{"compound": "TcFeVKO8", "space_group": "P4/nbm", "method": "ML-r2SCAN", "electron band mass [mₑ]": 3.8}
{"compound": "V2S3", "space_group": "C2/c", "method": "ML-r2SCAN", "remark": "without LO-TO splitting", "ω_max(Γ) [cm^-1]": 391}
{"compound": "Li4Sb4Si2S5 (10-11)", "space_group": "P-3m1", "method": "ML-r2SCAN", "surface formation energy [J/m²]": 0.44}
{"compound": "Pd8Pa3Sb4", "space_group": "Fm-3m", "method": "ML-PBEsol", "rigidity modulus [GPa]": 34.1}